Estimates for ideal, clean interfaces

compound  method  remark  work of separation [J/m²]
FeRh(111) (Pm-3m) on top of Y2C(0001) (R-3m)  ML-estimated r2SCAN+rVV10  -  3.16
I4/mcm Ta2Ni(110) on R-3c CaCO3(0001)  ML-estimated r2SCAN+rVV10  this method failed a lab check: work of separation  1.4
Fm-3m HfN(100) on P63/mmc MoTe2(0001)  ML-estimated r2SCAN+rVV10  this method failed a lab check: work of separation  1.18
Dy(0001) (P6_3/mmc) on top of TaSb2(20-1) (C2/m)  ML-estimated r2SCAN+rVV10  -  2.52
Ba2ZrO4(001) (I4/mmm) on top of CuSbS2(001) (Pnma)  ML-estimated r2SCAN+rVV10  -  0.52
Cu3Ge(001) (Pmmn) on top of TiS3(001) (P2_1/m)  ML-estimated r2SCAN+rVV10  this method failed a lab check: work of separation  0.8
Cmcm ZrSi2(001) on I222 Ag2BaSnSe4(001)  ML-estimated r2SCAN+rVV10  this method failed a lab check: work of separation  1.11
NbTe2(10-1) (C2/m) on top of TaB(010) (Cmcm)  ML-estimated r2SCAN+rVV10  -  2.44
Nb3Te(100) (Pm-3n) on top of ScB2(11-20) (P6/mmm)  ML-estimated r2SCAN+rVV10  -  4.25
TiSb2(110) (I4/mcm) on top of Bi2O2Se(112) (I4/mmm)  ML-estimated r2SCAN+rVV10  this method failed a lab check: work of separation  0.94
P63/mmc V2AlC(10-10) on I4/mmm WSi2(101)  ML-estimated r2SCAN+rVV10  -  2.17
CrO2(110) (P4_2/mnm) on top of Zn2SnO4(010) (Imma) [spinel (110)]  ML-estimated r2SCAN+rVV10  this method failed a lab check: work of separation  1.53
Cmcm HfSi2(001) on P-3m1 TiSe2(0001)  ML-estimated r2SCAN+rVV10  -  0.82
Sc(0001) deposited on HfO2(100) (polar orthorhombic hafnia structure)  ML-estimated r2SCAN+rVV10  this method failed a lab check: a work of adhesion's change between two substrates  2.44
NaLuS2(0001) (R-3m) on top of Cu2ZnGeSe4(101) (I-42m)  ML-estimated r2SCAN+rVV10  -  0.43
C2/m MgV2O6(001) on R-3 CaSnO3(0001)  ML-estimated r2SCAN+rVV10  -  0.5
Tl(0001) deposited on Mo-terminated Mo2B(001) (CuAl2 structure)  ML-estimated r2SCAN+rVV10  this method has passed no lab check, and failed one on pairs that react  2.08
CaAg(010) (Cmcm) on top of AlN(10-10) (P6_3mc)  ML-estimated r2SCAN+rVV10  this method failed a lab check: work of separation  1.66
P63/mmc WB2(0001) on Pm-3m TiIr3(111)  ML-estimated r2SCAN+rVV10  -  6.01
P6222 TaGe2(0001) on Fd-3m LiZn(111)  ML-estimated r2SCAN+rVV10  -  1.73
I41/a SrMoO4(001) on R-3m RbLaO2(10-14)  ML-estimated r2SCAN+rVV10  -  0.68
Bi2Te3(0001) (R-3m) on top of TlInS2(0001) (P6_3/mmc)  ML-estimated r2SCAN+rVV10  -  0.25
InGaSb2(100) (P-4m2) [zincblende (110)] on top of CsHgF3(100) (Pm-3m)  ML-estimated r2SCAN+rVV10  -  1.1
TiO(201) (C2/m) on top of InAs(110) (F-43m)  ML-estimated r2SCAN+rVV10  this method failed a lab check: work of separation  1.61